Machine-learning estimates, not calculations

TaSi2(10-10)/LaSb(100) junction
functional: estimated r2SCAN+rVV10
work of separation: 1.8 J/m²

ZnSe(110)/RuAs2(001) junction
functional: estimated r2SCAN+rVV10
work of separation: 1.1 J/m²

VB(010)/CaTiO3(100) junction
functional: estimated r2SCAN+rVV10
remark: this method failed a lab check: work of separation
work of separation: 2.8 J/m²

CoGa(110)/Th(111) junction
functional: estimated r2SCAN+rVV10
work of separation: 3.1 J/m²

Co(0001)/WO2(111)
functional: estimated r2SCAN+rVV10
remark: this method has passed no lab check, and failed one on pairs that react
work of separation: 2.2 J/m²

SrHg(111)/SnSe(100) [Pnma] junction
functional: estimated r2SCAN+rVV10
remark: this method failed a lab check: work of separation
work of separation: 0.9 J/m²

YP(100)/ZrSi2(001) junction
functional: estimated r2SCAN+rVV10
work of separation: 1.3 J/m²

Pt6Si5(001)/ScSb(100) junction
functional: estimated r2SCAN+rVV10
work of separation: 2 J/m²

La(111)/tetragonal zirconia-structured ZrO2(101)
functional: estimated r2SCAN+rVV10
remark: this method failed a lab check: a work of adhesion's change between two substrates
work of separation: 1.5 J/m²

YIr2(100)/NiSb(10-10) junction
functional: estimated r2SCAN+rVV10
work of separation: 2.9 J/m²

HfRu(110)/Mo2N(001) junction
functional: estimated r2SCAN+rVV10
work of separation: 3.9 J/m²

TiSi(110)/cubic C(110) junction
functional: estimated r2SCAN+rVV10
remark: this method failed a lab check: work of separation
work of separation: 3.9 J/m²

Ti3SiC2(0001)/Ti6O(0001) junction
functional: estimated r2SCAN+rVV10
work of separation: 5.6 J/m²

Pt2Si(112)/HoRh(100) junction
functional: estimated r2SCAN+rVV10
work of separation: 3.8 J/m²

Fm-3m LaSe(100) on Pm-3m MgAu(110)
functional: estimated r2SCAN+rVV10
work of separation: 1.2 J/m²

PtTe2(0001)/SrWO4(101) junction
functional: estimated r2SCAN+rVV10
remark: this method failed a lab check: work of separation
work of separation: 0.3 J/m²